Estimates for ideal, clean interfaces

At the ML-r²SCAN+rVV10 level, the hexagonal Nd (0001)/cubic MgPd (111) interface shows a work of separation of 2.66 J m-2.
At the ML-r²SCAN+rVV10 level, the hexagonal NbSi2 (10-10)/tetragonal HgCdTe2 (100) [zincblende (110)] interface (remark: this method failed a lab check: work of separation) shows a work of separation of 1.58 J m-2.
According to ML-r²SCAN+rVV10, the hexagonal Ti (0001)/hexagonal LiO (10-10) interface (remark: this method failed a lab check: work of separation) has a work of separation of 6.22 J m-2.
At the ML-r²SCAN+rVV10 level, the cubic LaCd (100)/hexagonal LaSeF (10-12) interface (remark: this method failed a lab check: work of separation) shows a work of separation of 1.5 J m-2.
According to ML-r²SCAN+rVV10, Pnma Pt2Ge3(001) on P21/c BaO2H2(001) (remark: this method failed a lab check: work of separation) has a work of separation of 0.63 J m-2.
According to ML-r²SCAN+rVV10, the monoclinic TaAs2 (20-1)/monoclinic Ti8Se3 (20-1) interface has a work of separation of 4.03 J m-2.
At the ML-r²SCAN+rVV10 level, the hexagonal AlN (11-20)/cubic HfO2 (110) interface shows a work of separation of 2 J m-2.
At the ML-r²SCAN+rVV10 level, the tetragonal InGaSb2 (100) [zincblende (110)]/rhombohedral Ba2PCl (10-14) interface shows a work of separation of 0.74 J m-2.
According to ML-r²SCAN+rVV10, P63/mmc Zr2InN(10-10) on Pm-3m LaSn3(100) has a work of separation of 1.45 J m-2.
At the ML-r²SCAN+rVV10 level, Amm2 KNbO3(100) on P4/nmm Bi2OS2(001) shows a work of separation of 0.32 J m-2.
According to ML-r²SCAN+rVV10, P63/mmc SrAgP(10-12) on R-3m RbLaO2(0001) has a work of separation of 0.23 J m-2.
At the ML-r²SCAN+rVV10 level, P42/mnm MgTa2O6(101) on P21 Te2O5(001) shows a work of separation of 1.19 J m-2.